Surrogate-model predictions

## h-boron nitride (space group P63/mmc, hexagonal), vacancy–cadmium defect pair (Va_N–Cd_B)
surrogate hybrid DFT (HSE06) results
remark: shallow levels aren't counted
(+/0) CTL above the VBM: 0.81 eV

## corundum (alumina), scandium–fluorine defect pair (Sc_Al–F_O)
surrogate hybrid DFT (HSE06) results
remark: shallow levels aren't counted
(+/−) CTL above the VBM: 6.97 eV